{"compound": "CuMo2SbO8", "space_group": "C2/c", "method": "ML-r2SCAN + spin-orbit coupling", "valence spin splitting coefficient α [eV Å]": 0.0000}
{"compound": "rhombohedral SnP4Se2S6", "space_group": "#166", "method": "ML-r2SCAN + spin-orbit coupling", "valence spin splitting coefficient α [eV Å]": 0.0000}
{"compound": "Na4BRh3O8", "space_group": "R-3m", "method": "ML-r2SCAN + spin-orbit coupling", "valence spin splitting coefficient α [eV Å]": 0.0000}
{"compound": "triclinic FeAg2(P2O7)2", "space_group": "#2", "method": "ML-r2SCAN + spin-orbit coupling", "valence spin splitting coefficient α [eV Å]": 0.0000}
{"compound": "rhombohedral Zn2IrAuSe4", "space_group": "#166", "method": "ML-r2SCAN + spin-orbit coupling", "valence spin splitting coefficient α [eV Å]": 0.0000}
{"compound": "rhombohedral CsBa7Bi3Se3", "space_group": "#146", "method": "ML-r2SCAN + spin-orbit coupling", "valence spin splitting coefficient α [eV Å]": 0.1443}
{"compound": "tetragonal Ba2Ca2P2O", "space_group": "#139", "method": "ML-r2SCAN + spin-orbit coupling", "valence spin splitting coefficient α [eV Å]": 0.0000}
{"compound": "C32H28B2O6S2", "space_group": "P-1", "method": "ML-r2SCAN + spin-orbit coupling", "valence spin splitting coefficient α [eV Å]": 0.0000}
{"compound": "monoclinic SrTeS3", "space_group": "#11", "method": "ML-r2SCAN + spin-orbit coupling", "valence spin splitting coefficient α [eV Å]": 0.0000}
{"compound": "orthorhombic Cs3PaF8", "space_group": "#26", "method": "ML-r2SCAN + spin-orbit coupling", "valence spin splitting coefficient α [eV Å]": 0.0952}
{"compound": "monoclinic CsTaPTe6", "space_group": "#15", "method": "ML-r2SCAN + spin-orbit coupling", "valence spin splitting coefficient α [eV Å]": 0.0000}
{"compound": "tetragonal Rb2K2ZrPo4", "space_group": "#142", "method": "ML-r2SCAN + spin-orbit coupling", "valence spin splitting coefficient α [eV Å]": 0.0000}
{"compound": "monoclinic C8H8I2O6", "space_group": "#8", "method": "ML-r2SCAN + spin-orbit coupling", "valence spin splitting coefficient α [eV Å]": 0.1547}
{"compound": "Ba8Y3BiSb4O24", "space_group": "Pm-3m", "method": "ML-r2SCAN + spin-orbit coupling", "valence spin splitting coefficient α [eV Å]": 0.0000}
{"compound": "rhombohedral ZnGaPS", "space_group": "#160", "method": "ML-r2SCAN + spin-orbit coupling", "valence spin splitting coefficient α [eV Å]": 0.0684}
{"compound": "rhombohedral RbSn2(VO4)3", "space_group": "#148", "method": "ML-r2SCAN + spin-orbit coupling", "valence spin splitting coefficient α [eV Å]": 0.0000}
{"compound": "Hf3Pb2S8", "space_group": "C2/m", "method": "ML-r2SCAN + spin-orbit coupling", "valence spin splitting coefficient α [eV Å]": 0.0000}
{"compound": "monoclinic S4H7BF2N2O2", "space_group": "#14", "method": "ML-r2SCAN + spin-orbit coupling", "valence spin splitting coefficient α [eV Å]": 0.0000}
{"compound": "monoclinic Ba4AlVO8", "space_group": "#7", "method": "ML-r2SCAN + spin-orbit coupling", "valence spin splitting coefficient α [eV Å]": 0.0672}
{"compound": "tetragonal SrInAlS4", "space_group": "#125", "method": "ML-r2SCAN + spin-orbit coupling", "valence spin splitting coefficient α [eV Å]": 0.0000}
{"compound": "AlGaSeS3", "space_group": "Imm2", "method": "ML-r2SCAN + spin-orbit coupling", "valence spin splitting coefficient α [eV Å]": 0.0901}
{"compound": "monoclinic ordered CsK0.5Rb0.5CdBr4", "space_group": "#3", "method": "ML-r2SCAN + spin-orbit coupling", "valence spin splitting coefficient α [eV Å]": 0.0814}
{"compound": "Tl2TeOF4", "space_group": "Cmcm", "method": "ML-r2SCAN + spin-orbit coupling", "valence spin splitting coefficient α [eV Å]": 0.0000}
{"compound": "Fr2LiIn(CN)6", "space_group": "Fm-3m", "method": "ML-r2SCAN + spin-orbit coupling", "valence spin splitting coefficient α [eV Å]": 0.0000}
{"compound": "monoclinic C6Li4CaNO5P", "space_group": "#14", "method": "ML-r2SCAN + spin-orbit coupling", "valence spin splitting coefficient α [eV Å]": 0.0000}
{"compound": "tetragonal Cs2CuAuH6", "space_group": "#139", "method": "ML-r2SCAN + spin-orbit coupling", "valence spin splitting coefficient α [eV Å]": 0.0000}
{"compound": "monoclinic O2H12B2As2", "space_group": "#14", "method": "ML-r2SCAN + spin-orbit coupling", "valence spin splitting coefficient α [eV Å]": 0.0000}
{"compound": "monoclinic BaHfBr6", "space_group": "#12", "method": "ML-r2SCAN + spin-orbit coupling", "valence spin splitting coefficient α [eV Å]": 0.0000}
{"compound": "triclinic Sr2As6O11", "space_group": "#2", "method": "ML-r2SCAN + spin-orbit coupling", "valence spin splitting coefficient α [eV Å]": 0.0000}
{"compound": "tetragonal BaB2O2(OH)4", "space_group": "#81", "method": "ML-r2SCAN + spin-orbit coupling", "valence spin splitting coefficient α [eV Å]": 0.0760}
{"compound": "NaCa3BiO6", "space_group": "R-3c", "method": "ML-r2SCAN + spin-orbit coupling", "valence spin splitting coefficient α [eV Å]": 0.0000}
{"compound": "KPb2Br5", "space_group": "I4/mcm", "method": "ML-r2SCAN + spin-orbit coupling", "valence spin splitting coefficient α [eV Å]": 0.0000}